compound  theory  valence band lineup (KInTe2 measured from AlP) [eV]
tetragonal KInTe2 (110)/cubic AlP (110) interface  ML-r2SCAN+rVV10 with HSE06 band edges  1.40